Surrogate-model predictions for possibly hypothetical materials:

[ML-r2SCAN+rVV10] Hf2Rh3Ga (space group P-3m1), (0001) surface: vacuum work function = 4.79 eV
[ML-DFT (r2SCAN)] Nb4YMo3 (space group P4/mmm), (001) surface: vacuum work function = 2.81 eV